Output of a DFT surrogate for possibly hypothetical materials (not first-principles results).

Calculations on Na3Ba2NbN4 (C2/c) with ML-r2SCAN yield a hole polaron binding of 184 meV.
Calculations on RbAlSiSeO3 (P213) with ML-r2SCAN yield a hole polaron binding of 286 meV.
Calculations on Mn9Sb2Se4O19F6 (P-1) with ML-r2SCAN yield a hole polaron binding of 298 meV.
Calculations on MgGe(AlO3)2 (R-3) with ML-r2SCAN yield a hole polaron binding of 447 meV.
With ML-r2SCAN, we obtain for TlBiAs2 (P2/c) a hole polaron binding of 6 meV.
With ML-r2SCAN, we obtain for Ca3TeS2 (P-3m1) a hole polaron binding of 67 meV.
Calculations on LaMgScS4 (Imma) with ML-r2SCAN+rVV10 and r2SCAN yield a hole polaron binding of 90 meV.
With ML-r2SCAN, we obtain for Mg3Sr2Hf2As6 (C2/c) a hole polaron binding of 21 meV.
Calculations on MgFeSN (Pca21) with ML-r2SCAN yield a hole polaron binding of 61 meV.
Calculations on CaSb2O4 (Pbcm) with ML-r2SCAN yield a hole polaron binding of 198 meV.
With ML-r2SCAN, we obtain for V2ZnGaNO6 (P21) a hole polaron binding of 255 meV.
With ML-r2SCAN, we obtain for ZnAlPS (Pmn21) a hole polaron binding of 33 meV.
Calculations on In2GeSe (I-42d) with ML-r2SCAN yield a hole polaron binding of 7 meV.
Calculations on HgZnTe2 (Pmn21) with ML-r2SCAN+rVV10 and r2SCAN yield a hole polaron binding of 9 meV.
With ML-r2SCAN+rVV10 and r2SCAN, we obtain for ZnAl2S2Se2 (P1) a hole polaron binding of 57 meV.
With ML-r2SCAN, we obtain for Li2SrGeS4 (I-42m) a hole polaron binding of 81 meV.
Calculations on MgTiRhGa (F-43m) with ML-r2SCAN yield a hole polaron binding of 12 meV.
Calculations on BaCu6Ge2S8 (Pbcm) with ML-r2SCAN yield a hole polaron binding of 28 meV.
With ML-r2SCAN+rVV10 and r2SCAN, we obtain for Rb6SrCl8 (Fm-3m) a hole polaron binding of 237 meV.
Calculations on Tl2GeSb4Se4S3 (C2/c) with ML-r2SCAN yield a hole polaron binding of 32 meV.
With ML-r2SCAN, we obtain for Na4NpSe4 (I-42m) a hole polaron binding of 96 meV.
Calculations on MgZr4O10 (P21/c) with ML-r2SCAN yield a hole polaron binding of 308 meV.
Calculations on CrSi3 (Fddd) with ML-r2SCAN yield a hole polaron binding of 11 meV.
Calculations on ZrPoTe4 (Imm2) with ML-r2SCAN+rVV10 and r2SCAN yield a hole polaron binding of 9 meV.